At the ML-r2SCAN+rVV10 level, the HfW2(110)/trigonal SiO2(10-10) interface (remark: this method failed a lab check) shows a work of separation of 3.79 J/m².